{"compound": "Mg7Si6SnAs4P10", "space_group": "P21/m", "system": "temperature: 300", "method": "ML-r2SCAN+rVV10", "average lattice thermal conductivity κL at room temperature without isotope scattering (Boltzmann transport equation, r2SCAN) [W/m·K]": 5.9}
{"compound": "rhombohedral PdSiF6", "space_group": "R-3", "system": "at T = 300 K", "method": "ML-r2SCAN", "lattice thermal conductivity κ_pure of isotopically pure material [W/m·K]": 8.4}
{"compound": "hexagonal LiP3", "space_group": "P-6m2", "system": "at T = 300 K", "method": "ML-r2SCAN", "lattice thermal conductivity κ_pure of isotopically pure material [W/m·K]": 3.01}
{"compound": "cubic AlIrTiMg", "space_group": "F-43m", "system": "at T = 300 K", "method": "ML-r2SCAN", "lattice thermal conductivity κ_pure of isotopically pure material [W/m·K]": 11.1}
{"compound": "orthorhombic Pd7Zn14Gd2O31", "space_group": "P212121", "system": "temperature: 300", "method": "ML-r2SCAN", "average lattice thermal conductivity κL at room temperature without isotope scattering (Boltzmann transport equation, r2SCAN) [W/m·K]": 6.7}
{"compound": "triclinic Cr3Tl2O12", "space_group": "P-1", "system": "at T = 300 K", "method": "ML-r2SCAN", "lattice thermal conductivity κ_pure of isotopically pure material [W/m·K]": 0.71}
{"compound": "monoclinic HgCu2GeTeS3", "space_group": "Cm", "method": "ML-r2SCAN", "average lattice thermal conductivity κL at room temperature without isotope scattering (Boltzmann transport equation, r2SCAN) [W/m·K]": 1.30}
{"compound": "trigonal KGeF6", "space_group": "P3121", "system": "at T = 300 K", "method": "ML-r2SCAN", "lattice thermal conductivity κ_pure of isotopically pure material [W/m·K]": 0.81}